ML estimates for real and hypothetical materials:

Calculations on Ca4Bi3 [P63/mmc, no. 194] with ML-r2SCAN yield an intrinsic resistivity at 300 K of 115 uOhm cm. With ML-r2SCAN, we obtain for Ti2CaSn2N2 [P21/m] an intrinsic resistivity at 300 K of 24.8 uOhm cm. Calculations on Ni2ZrSb [P63/mmc, no. 194] with ML-r2SCAN yield an intrinsic resistivity at 300 K of 57 uOhm cm. With ML-PBEsol, we obtain for Mg14ZnSi [P2/m, no. 10] an intrinsic resistivity at 300 K of 12.2 uOhm cm.